Surrogate-model predictions

Q: What does ML-r²SCAN give for vacancy-mediated gold diffusion on the carbon sublattice in 4H-CSi (singly positive)?
A: The migration barrier is 4.09 eV.